Surrogate-model predictions

| formula | functional | remark | work of separation [J/m²] |
|---|---|---|---|
| BaS(100) [Fm-3m]/Xe(110) [Fm-3m] interface | ML-estimated r2SCAN+rVV10 | - | 0.11 |
| P-3m1 TiTe2(0001) on I4/mmm In(101) | ML-estimated r2SCAN+rVV10 | - | 0.56 |
| I41md NbP(001) on Pm-3n Nb3Pt(100) | ML-estimated r2SCAN+rVV10 | - | 4.79 |
| Cs2O(0001) [R-3m]/KLaO2(0001) [R-3m] interface | ML-estimated r2SCAN+rVV10 | - | 0.14 |
| Tl2O(0001) [R-3m]/K3Bi(10-10) [P63/mmc] interface | ML-estimated r2SCAN+rVV10 | - | 0.33 |
| Zr3Al3C5(0001) [P63/mmc]/HfSi(001) [Pnma] interface | ML-estimated r2SCAN+rVV10 | - | 2.29 |
| TiAl(101)/HfSiO4(101) stack | ML-estimated r2SCAN+rVV10 | this method failed a lab check: a work of adhesion's change between two substrates | 1.76 |
| NaLuS2(10-14) [R-3m]/LaInO3(100) [Pnma] interface | ML-estimated r2SCAN+rVV10 | - | 1.08 |